Surrogate-model predictions

Crystal, Functional, Remark, Result
NiAl(110)/SrCaGe(001), surrogate r2SCAN+rVV10, this method failed a lab check: work of separation, work per unit area to separate the interface into two free surfaces 1.5 J m⁻²
Pm-3m Ni3Si(110) on Fm-3m Au(110), surrogate r2SCAN+rVV10, -, work per unit area to separate the interface into two free surfaces 3.5 J m⁻²
OsSb2(101)/MnF2(110), surrogate r2SCAN+rVV10, -, work per unit area to separate the interface into two free surfaces 0.7 J m⁻²
MgPd(110)/AgGaSe2(101), surrogate r2SCAN+rVV10, this method failed a lab check: work of separation, work per unit area to separate the interface into two free surfaces 1.3 J m⁻²
Fm-3m PbTe(110) on I-42d CuInS2(110), surrogate r2SCAN+rVV10, -, work per unit area to separate the interface into two free surfaces 0.6 J m⁻²
Hf3Si2(111)/Ag3Sn(100), surrogate r2SCAN+rVV10, -, work per unit area to separate the interface into two free surfaces 2.8 J m⁻²
Ti(0001)/CeO2(111), surrogate r2SCAN+rVV10, this method failed a lab check: work of separation, work per unit area to separate the interface into two free surfaces 3.8 J m⁻²
Li(110) on W5Si3(101) (W5Si3 structure), surrogate r2SCAN+rVV10, "this method has passed no lab check, and failed one on pairs that react", reversible work per unit area to separate the interface into two free surfaces 2.3 J m⁻²